Values estimated by a neural network (not first-principles results).

| Formula | Theory | Remark | Work of separation W_sep [J m-2] |
|---|---|---|---|
| rhombohedral Bi2Te3(0001) covered by cubic LuMg(111) | ML-r²SCAN+rVV10 | this method failed a lab check | 2.45 |
| Pnma YF3(101) on P-1 HfZrO4(001) [baddeleyite (001)] | ML-r²SCAN+rVV10 | this method failed a lab check | 1.53 |
| trigonal SrMg2N2(0001) covered by cubic TiC(100) | ML-r²SCAN+rVV10 | this method failed a lab check | 1.43 |
| cubic NiAl(110) covered by bcc W(100) | ML-r²SCAN+rVV10 | this method failed a lab check | 4.33 |
| tetragonal Sr3Ti2O7(001) covered by rock-salt KF(100) | ML-r²SCAN+rVV10 | this method failed a lab check | 0.62 |
| tetragonal SnO2(101) covered by trigonal SnSe2(0001) | ML-r²SCAN+rVV10 | this method failed a lab check | 0.39 |
| cubic BaSnO3(110) covered by hexagonal TaSi2(10-10), lattice match 3 | ML-r²SCAN+rVV10 | this method failed a lab check | 2.58 |
| hexagonal NbAu2(11-20) covered by orthorhombic CoB(210) | ML-r²SCAN+rVV10 | this method failed a lab check | 3.85 |
| hexagonal Co(10-10) covered by fcc Pt(100) | ML-r²SCAN+rVV10 | this method failed a lab check | 4.81 |
| triclinic HfZrO4(001) [baddeleyite (001)] covered by cubic La(100) | ML-r²SCAN+rVV10 | this method failed a lab check | 1.99 |
| cubic BAs(110) covered by tetragonal Ti5Si4(001) | ML-r²SCAN+rVV10 | this method failed a lab check | 2.45 |
| trigonal Te(10-10) covered by cubic TiRu(100) | ML-r²SCAN+rVV10 | this method failed a lab check | 3.41 |